- junction between β-Al1.25In0.5Ga0.25O3 and β-Al1.5In0.25Ga0.25O3 on a (−201) β-Al0.5Ga1.5O3 substrate: an ML model of a dielectric-dependent hybrid with spin–orbit coupling (remark: this method failed a lab check) valence band offset ΔE_v (positive if lower in β-Al1.5In0.25Ga0.25O3) 0.33 eV
- junction between CaTiO3 and YAlO3 on a (001) LaAlO3 substrate: an ML model of a dielectric-dependent hybrid with spin–orbit coupling (remark: this method failed a lab check) valence band offset ΔE_v (positive if lower in YAlO3) 0.38 eV
- junction between Ca0.5Sr0.5TiO3 and BaSnO3 on a (001) SrTiO3 substrate: an ML model of a dielectric-dependent hybrid with spin–orbit coupling (remark: this method failed a lab check) valence band offset ΔE_v (positive if lower in BaSnO3) 0.84 eV
- BaZrO3/K0.5Na0.5SbO3 on NdGaO3(001): an ML model of a dielectric-dependent hybrid with spin–orbit coupling (remark: this method failed a lab check) valence band offset ΔE_v (positive if lower in K0.5Na0.5SbO3) 0.52 eV
- junction between Ba0.5Ca0.5Hf0.25Ti0.75O3 and LaSc0.75Al0.25O3 on a (001) SrTiO3 substrate: an ML model of a dielectric-dependent hybrid with spin–orbit coupling (remark: this method failed a lab check) valence band offset ΔE_v (positive if lower in LaAl0.25Sc0.75O3) -0.10 eV
- PbHf0.25Ti0.75O3/LaScO3 on K0.5Na0.5TaO3(001): an ML model of a dielectric-dependent hybrid with spin–orbit coupling (remark: this method failed a lab check) valence band offset ΔE_v (positive if lower in LaScO3) 0.95 eV
- junction between PbSnO3 and Na0.5K0.5NbO3 on a (001) PbHf0.5Ti0.5O3 substrate: an ML model of a dielectric-dependent hybrid with spin–orbit coupling (remark: this method failed a lab check) valence band offset ΔE_v (positive if lower in K0.5Na0.5NbO3) 0.34 eV
- Sr0.5Ca0.5SnO3/PbTi0.5Ge0.5O3 on SrTiO3(001): an ML model of a dielectric-dependent hybrid with spin–orbit coupling (remark: this method failed a lab check) valence band offset ΔE_v (positive if lower in PbTi0.5Ge0.5O3) -1.76 eV
- junction between BaGe0.25Ti0.75O3 and SrTiO3 on a (001) PbHfO3 substrate: an ML model of a dielectric-dependent hybrid with spin–orbit coupling (remark: this method failed a lab check) valence band offset ΔE_v (positive if lower in SrTiO3) -0.11 eV
- junction between Pb0.5Ba0.5SnO3 and PbTi0.5Sn0.5O3 on a (001) YInO3 substrate: an ML model of a dielectric-dependent hybrid with spin–orbit coupling (remark: this method failed a lab check) valence band offset ΔE_v (positive if lower in PbSn0.5Ti0.5O3) -0.74 eV
- junction between KNbO3 and PbHfO3 on a (001) LaAl0.75Sc0.25O3 substrate: an ML model of a dielectric-dependent hybrid with spin–orbit coupling (remark: this method failed a lab check) valence band offset ΔE_v (positive if lower in PbHfO3) -0.99 eV
- junction between PbTi0.5Zr0.5O3 and SrSnO3 on a (001) AgNbO3 substrate: an ML model of a dielectric-dependent hybrid with spin–orbit coupling (remark: this method failed a lab check) valence band offset ΔE_v (positive if lower in SrSnO3) 1.70 eV
- junction between PbTi0.5Sn0.5O3 and Ca0.5Sr0.5HfO3 on a (001) KTaO3 substrate: an ML model of a dielectric-dependent hybrid with spin–orbit coupling (remark: this method failed a lab check) valence band offset ΔE_v (positive if lower in Sr0.5Ca0.5HfO3) 1.20 eV
- junction between β-Ga1.75In0.25O3 and β-AlGa0.75In0.25O3 on a (−201) β-In0.25Ga1.75O3 substrate: an ML model of a dielectric-dependent hybrid with spin–orbit coupling (remark: this method failed a lab check) valence band offset ΔE_v (positive if lower in β-AlIn0.25Ga0.75O3) 0.17 eV
- Sr0.5Pb0.5SnO3/LaAl0.5Y0.5O3 on SrHfO3(001): an ML model of a dielectric-dependent hybrid with spin–orbit coupling (remark: this method failed a lab check) valence band offset ΔE_v (positive if lower in LaAl0.5Y0.5O3) 0.40 eV
- junction between LaGaO3 and CaSnO3 on a (001) SrTiO3 substrate: an ML model of a dielectric-dependent hybrid with spin–orbit coupling (remark: this method failed a lab check) valence band offset ΔE_v (positive if lower in CaSnO3) 0.70 eV